the In0.9375Ga0.0625As/GaAs0.0625Sb0.9375 heterojunction on a (001) InP substrate was studied in ML-HSE06+SOC (remark: this method failed a lab check), where its valence band step from GaAs0.0625Sb0.9375 to In0.9375Ga0.0625As equals -0.66 eV.